Learned estimates of DFT results for materials that may not exist (not first-principles results)

ML-r²SCAN+rVV10 with HSE06 band edges run on tetragonal Sr2TiO4(001)/tetragonal MnF2(100) junction, lattice match 2 finished: valence band discontinuity ΔEv (positive if higher in Sr2TiO4) = 0.80 eV